# A fitted model's guesses for real and hypothetical materials

Calculations on a-Nb0.51Se0.39Ge0.1 with ML-r2SCAN+rVV10 (remark: a learned potential made the glass) yield a gravimetric density of 6.58 g/cm³.
Calculations on Zr2MoPt (P4/mmm) with ML-r2SCAN yield a formation energy from the elements of -0.59 eV atom⁻¹.
With ML-r2SCAN, we obtain for Zr5Ta3AlC5 (P-3m1) (remark: without LO-TO splitting) a top zone-centre optical mode of 649 1/cm.
With ML-r2SCAN+rVV10 with HSE06 band edges, we obtain for monolayer SnO on ZrSiSe (remark: this method failed a lab check) an electron Schottky barrier of 2.33 eV.
Calculations on Y5ScGa3Ir3 (P42/m) with ML-r2SCAN yield a formation energy from the elements of -0.82 eV atom⁻¹.
Calculations on TiCrSeO6 (P-31c) with ML-r2SCAN+U (remark: without LO-TO splitting) yield a top zone-centre optical mode of 741 1/cm.
Calculations on Cr2Te2O5(TeO3)2 (P21/c) with ML-r2SCAN yield an ε(0) of 11.8.
With ML-r2SCAN+rVV10, we obtain for Y4AgAu3Se8 (P1) a shear modulus of 17.5 GPa.
With ML-r2SCAN+rVV10, we obtain for BaYCuTeS2 (Cmcm) an estimated band gap Eg of 0.86 eV.
Calculations on monolayer arsenene on Au(110) with ML-r2SCAN+rVV10 with HSE06 band edges (remark: this method failed a lab check) yield an electron Schottky barrier of 0.65 eV.
Calculations on the (010) Rb2Ni3S4 surface (Fmmm) with ML-r2SCAN yield an E_surf of 0.21 J m-2.
With an ML model of a dielectric-dependent hybrid + SOC, we obtain for the β-Al0.25In0.5Ga1.25O3/β-In0.25Al0.75GaO3 interface on β-Ga2O3(001) (remark: this method failed a lab check) a conduction band offset Ec(β-Al0.75In0.25GaO3) − Ec(β-Al0.25In0.5Ga1.25O3) of 0.63 eV.